Approximate values from a learned model for real and hypothetical materials:

Calculations on InZn2Mn2NiZr3 [Amm2] with ML-DFT-r2SCAN yield an E_form of -0.3 eV/atom. Calculations on Zn3Nb8 [C2/m] with ML-DFT-r2SCAN yield an E_form of 0.0 eV/atom. With ML-DFT-r2SCAN, we obtain for ReMgSr2O6 [C2/m] an E_form of -2.7 eV/atom. With ML-DFT-r2SCAN, we obtain for Bi2PdMn2 [C2/m] an E_form of -0.2 eV/atom. Calculations on HfScSi [I4/mmm] with ML-DFT-r2SCAN yield an E_form of -0.6 eV/atom. Calculations on Y6Al18In6Co7Sn3 [P-6m2] with ML-DFT-r2SCAN yield an E_form of -0.4 eV/atom. With ML-DFT-r2SCAN, we obtain for Ga2Ca5Si2N8 [I4/mmm] an E_form of -1.1 eV/atom. With ML-DFT-r2SCAN, we obtain for CoTa8Se8 [Pnma] an E_form of -0.7 eV/atom.